| Crystal | Space group | Theory | R at the reflectance dip [%] |
|---|---|---|---|
| LaAu$_3$ intermetallic | Pm$\bar{3}$n, cubic | ML-r2SCAN | 39.8 |